Output of a DFT surrogate for known or invented materials (not simulated directly)

ML-r2SCAN predicts that amorphous FeCoB (atomic ratio Fe:Co:B = 46:24:30) (remark: a learned potential made the glass) has a formation energy of -0.02 eV/atom.

ML-r2SCAN+rVV10 gives amorphous Zn25As13S39Se23 (remark: a learned potential made the glass) a formation energy of -0.36 eV/atom.

ML-r2SCAN+rVV10 predicts that amorphous SiC:H (20 at.% Si, 28 at.% C and 52 at.% H, mass density 1.973 g cm⁻³) (remark: a learned potential made the glass) has a formation energy of -0.07 eV/atom.

ML-r2SCAN+rVV10 predicts that amorphous Si8S54Se38 (remark: a learned potential made the glass) has a formation energy of -0.04 eV/atom.

ML-r2SCAN+rVV10 gives amorphous Al60B40 oxynitride with 48% N (remark: a learned potential made the glass) a formation energy of -2.04 eV/atom.

ML-r2SCAN+rVV10 gives amorphous Zr$_{13.2}$Nb$_{10.9}$La$_{8.9}$O$_{67}$ (remark: a learned potential made the glass) a formation energy of -3.45 eV/atom.

ML-r2SCAN+rVV10 predicts that amorphous Na83Al17 oxynitride with 32% N (remark: a learned potential made the glass) has a formation energy of -1.54 eV/atom.

ML-r2SCAN+rVV10 predicts that amorphous In54Ga40Ge6 oxide (remark: a learned potential made the glass) has a formation energy of -1.87 eV/atom.

ML-r2SCAN+rVV10 predicts that amorphous Hf$_{22.7}$Al$_{6.2}$Zr$_{5.5}$O$_{65.6}$ (remark: a learned potential made the glass) has a formation energy of -3.64 eV/atom.

ML-r2SCAN gives amorphous CoAlP (atomic ratio Co:Al:P = 68:11:21) (remark: a learned potential made the glass) a formation energy of -0.20 eV/atom.

ML-r2SCAN+rVV10 gives amorphous Si88Zr12 oxynitride with 12% N (remark: a learned potential made the glass) a formation energy of -2.76 eV/atom.

ML-r2SCAN+rVV10 gives amorphous GeSiSe (atomic ratio Ge:Si:Se = 41:33:26) (remark: a learned potential made the glass) a formation energy of 0.01 eV/atom.

ML-r2SCAN+rVV10 predicts that amorphous Y–Si–B–O–N (26 at.% Y, 8.8 at.% Si, 5.2 at.% B, 51 at.% O and 9 at.% N) (remark: a learned potential made the glass) has a formation energy of -3.23 eV/atom.

ML-r2SCAN+rVV10 predicts that amorphous ZrNH (atomic ratio Zr:N:H = 54:7:39, mass density 1.746 g cm⁻³) (remark: a learned potential made the glass) has a formation energy of -0.60 eV/atom.

ML-r2SCAN+rVV10 predicts that amorphous PbSiSbTe (atomic ratio Pb:Si:Sb:Te = 41:5:8:46) (remark: a learned potential made the glass) has a formation energy of -0.18 eV/atom.

ML-r2SCAN+rVV10 predicts that amorphous TiSe (atomic ratio Ti:Se = 28:72) (remark: a learned potential made the glass) has a formation energy of -0.90 eV/atom.